These calculated values have been blurred a little, so none is exact

With approximate HSE06, we obtain for P on the N sublattice adjacent to one Ga atom in an interstitial position in wurtzite GaN [P63mc] a +3/+1 ionization level above the VBM of 2.13 eV.
With approximate HSE06, we obtain for the first-neighbour pair formed by the Si-on-C substitution and the Si_C substitutional defect in 4H-SiC an energy of the +2/+1 transition above the valence band top of 1.06 eV.